Estimates, from a fitted model

For each compound: ML-estimated Debye temperature [K]; ML-estimated Young's modulus [gigapascals]; ML-estimated thermal conductivity λ [W/mK]
orthorhombic CeSi6W2 (space group No. 71) | 450, 273, 9
In2Cs | 140, 26.3, 2.1
SrEuAs4Pd4 | 240, 93, 20
Ru7Ge3 | 370, 237, 6.1
SrP3Ru5 | 370, 220, 12
Cu2.95Ag0.05SbSe4 | 240, 58, 2.4
cubic VTiPdNb (space group No. 229) | 340, 182, 17
CuYSb2 | 220, 71, 23
Ni2Ge | 340, 135, 22
Rh0.84Ru0.16 | 480, 380, 110
Te8Y5 | 210, 58, 1.7
MgLi2Cl4 | 340, 39.3, 1.9
GeBP3 | 450, 118, 11
TaNbTiO3 | 490, 294, 13
Al4Y5 | 310, 93, 2.2
orthorhombic NbSb (space group No. 62) | 330, 166, 7.7